# Neural-network predictions for materials that may not exist (not first-principles results)

Crystal  Functional  Remark  Barrier height Φ_Bn [eV]
ZrC on N-terminated diamond(111)  ML-r²SCAN with HSE06 band edges  this method failed a lab check  1.59
IrSn on 3C-SiC(110)  ML-r²SCAN with HSE06 band edges  this method failed a lab check  0.73